These calculated values have been blurred a little, so none is exact

[approximate HSE06] rocksalt MgO, complex of a lithium atom occupying a magnesium lattice site and a lithium atom occupying a magnesium lattice site: binding energy of the complex (energy released on pairing) for Li_Mg^0 + Li_Mg^0 ⇌ (Li_Mg-Li_Mg)^0 = 0.2 eV
[approximate HSE06] baddeleyite (ZrO2), complex of a fluorine atom occupying an oxygen lattice site and a silicon atom occupying a zirconium lattice site: (-1/+1) level relative to the valence band maximum = 4.45 eV
[approximate HSE06] monoclinic Ga2O3, complex of a magnesium atom occupying a gallium lattice site and a zinc atom occupying a gallium lattice site (remark: the host may rearrange around Mg_Ga–Zn_Ga(+1)): binding energy of the complex (energy released on pairing) for Fermi level at the host's own trapped hole's level = 0.04 eV
[approximate HSE06] cubic BAs (F-43m), complex of an arsenic antisite on the boron site and an arsenic antisite on the boron site: binding energy of the complex (energy released on pairing) for neutral defects = 0.75 eV
[approximate HSE06] ferroelectric orthorhombic HfO2, complex of a fluorine atom occupying an oxygen lattice site and a titanium atom occupying a hafnium lattice site: (0/+1) level relative to the valence band maximum = 3.72 eV
[approximate HSE06] Cu2O (Pn-3m), complex of a magnesium atom occupying a copper lattice site and a sodium atom occupying a copper lattice site (remark: the host may rearrange around Mg_Cu–Na_Cu(0)): binding energy of the complex (energy released on pairing) for neutral defects = -0.44 eV
[approximate HSE06] α-Al2O3 (R-3c), C on Al's site next to Zr on Al's site (remark: C_Al–Zr_Al(-3) has rearranged away from the named sites; the host may rearrange around C_Al–Zr_Al(-3); the host may rearrange around C_Al(-3)): binding energy of the complex (energy released on pairing) for C_Al^-3 + Zr_Al^0 ⇌ (C_Al-Zr_Al)^-3 = 2.87 eV
[approximate HSE06] wurtzite ZnO, complex of an indium atom occupying a zinc lattice site and a silicon atom occupying a zinc lattice site: binding energy of the complex (energy released on pairing) for In_Zn^+1 + Si_Zn^+2 ⇌ (In_Zn-Si_Zn)^+3 = -0.21 eV
[approximate r2SCAN] fluorite-type CaF2 (Fm-3m), Sb_i diffusion, 3+ charge state (remark: 4 of the search's elastic bands or relaxations gave no result, which could hide a lower path; r2SCAN's barrier changed by -0.60 eV from the smaller supercell to the larger, so it may not be converged in the cell's size): 3D migration barrier = 1.83 eV
[approximate HSE06] rutile GeO2 (P42/mnm), N on O's site next to interstitial H: binding energy of the complex (energy released on pairing) for EF at midgap = 1.58 eV
[approximate r2SCAN] Si (Fd-3m), Pd migration by the interstitial mechanism, diamond-cubic, charge 0: 3D migration barrier = 0.35 eV
[approximate HSE06] A-La2O3, complex of a fluorine atom occupying an oxygen lattice site and an oxygen self-interstitial (remark: the host may rearrange around F_O–O_i(+2)): binding energy of the complex (energy released on pairing) for F_O^+1 + O_i^+1 ⇌ (F_O-O_i)^+2 = -0.61 eV
[approximate HSE06] zincblende BN (F-43m), Ru_i diffusion, 2+ charge state: 3D migration barrier = 4.17 eV
[approximate HSE06] bixbyite In2O3 (Ia-3), Mg on In's site next to Zr on In's site: binding energy of the complex (energy released on pairing) for neutral defects = 2.65 eV
[approximate r2SCAN] bixbyite Y2O3 (Ia-3), Ge_i diffusion, neutral charge state: 3D migration barrier = 0.29 eV
[approximate HSE06] zincblende GaSb (F-43m), O_i diffusion, neutral charge state: 3D migration barrier = 1.23 eV
[approximate HSE06] ordered ferroelectric Hf0.5Zr0.5O2 (Pc), Ga_i diffusion, 1+ charge state: migration energy barrier along the [1 0 0] direction = 1.97 eV
[approximate HSE06] 2H-AlN, complex of a magnesium atom occupying an aluminum lattice site and interstitial hydrogen: binding energy of the complex (energy released on pairing) for neutral defects = 4.34 eV
[approximate HSE06] anatase TiO2 (I4_1/amd), complex of an aluminum atom occupying a titanium lattice site and a nitrogen atom occupying an oxygen lattice site (remark: Al_Ti–N_O(+6) may not be converged): (+4/+6) level relative to the valence band maximum = 1.63 eV
[approximate r2SCAN] ordered zincblende Si0.5Ge0.5 (F-43m), F_i diffusion, 1+ charge state (remark: At the lowest form or the saddle a carrier is only weakly bound, and spreads over much of the supercell): 3D migration barrier = 1.43 eV
[approximate HSE06] α-quartz SiO2, complex of a boron atom occupying a silicon lattice site and interstitial potassium: binding energy of the complex (energy released on pairing) for B_Si^-1 + K_i^+1 ⇌ (B_Si-K_i)^0 = 1.5 eV
[approximate r2SCAN] zincblende AlAs (F-43m), interstitial vanadium diffusion, neutral charge state, unpaired electrons: 5: 3D migration barrier = 0.66 eV
[approximate HSE06] zincblende InP (F-43m), complex of a phosphorus antisite on the indium site and a tin atom occupying an indium lattice site: binding energy of the complex (energy released on pairing) for neutral defects = 0.29 eV
[approximate HSE06] 4H-SiC, complex of a phosphorus atom occupying a silicon lattice site and a vacant silicon site (remark: P_Si–v_Si can rearrange into a lower defect): (-1/0) level relative to the valence band maximum = 2.06 eV